Estimated by a model fitted to DFT

| Compound | Functional | Remark | Result |
|---|---|---|---|
| VRh₃(110) [Pm3̄m]/LiGa(110) [Fd3̄m] stack | surrogate r²SCAN+rVV10 | - | work of interfacial separation 3.39 J/m² |
| WSi₂(110) [I4/mmm]/AlP(111)A [F4̄3m] stack | surrogate r²SCAN+rVV10 | this method failed a lab check: work of separation | work of interfacial separation 1.77 J/m² |
| I4/mcm KN3(001) on Fm-3m Cs2GeF6(110) | surrogate r²SCAN+rVV10 | - | work of interfacial separation 0.27 J/m² |
| P63/mmc Zr(10-10) on R-3m MoB2(10-11) | surrogate r²SCAN+rVV10 | - | work of interfacial separation 5.06 J/m² |
| Pnma Ni2Si(100) on Im-3m W(111) | surrogate r²SCAN+rVV10 | - | work of interfacial separation 5.49 J/m² |
| SrMnO₃(110) [Pm3̄m]/InGaSb₂(100) [P4̄m2] [zincblende (110)] stack | surrogate r²SCAN+rVV10 | - | work of interfacial separation 1.03 J/m² |
| NiAl(110) bonded to Sr-terminated SrZrO₃(101) | surrogate r²SCAN+rVV10 | this method failed a lab check: a work of adhesion's change between two substrates | work of separation (WoS) 1.44 J/m² |
| Bi₄O₇(100) [P1̄]/InS(010) [Pnnm] stack | surrogate r²SCAN+rVV10 | - | work of interfacial separation 0.67 J/m² |